| compound | theory | remark | estimated gap with tail states [eV] |
|---|---|---|---|
| a-Si$_{0.66}$Nb$_{0.31}$Al$_{0.03}$O$_{1.207}$N$_{0.622}$ | ML-r2SCAN meta-GGA | a learned potential made the glass | 2.1 |